However they are worded, all statements below give machine-learned estimates of the named method's results, not calculations or measurements. Some random noise has been added.

For a film of NiAl (110) on TiO2-ended cubic perovskite-type SrTiO3 (001) with 0.75 ML of aluminum at the interface (remark: this method failed a lab check: a work of adhesion's change between two substrates), estimated r2SCAN+rVV10 gives the relaxed work of adhesion as 1.7 J/m².
Estimated r²SCAN puts the relaxed separation work (lower of the values for leaving the impurity on the film or on the substrate) for an overlayer of Pt (001) on In2O3 (0001) (corundum type) with 5.7e14 chromium atoms per square centimetre at the buried interface (remark: not checked against measurements) at 2.68 J/m².
System: a film of Ba (110) on anti-CdI2-type Ta2C (01-11) with hydrogen at an areal density of 2.9 nm^-2 at the interface (remark: not checked against measurements); functional: estimated r²SCAN; relaxed separation energy per unit area: about 1.2 J/m².
With the estimated r²SCAN functional, the interfacial work of separation (both surfaces relaxed, impurity retained by the one that binds it more strongly) for a film of Au (111) on Ga2O3 (11-20) (corundum type) with a sheet density of 5.2e14 fluorine atoms per cm² at the interface (remark: not checked against measurements) works out to 1.0 J/m².
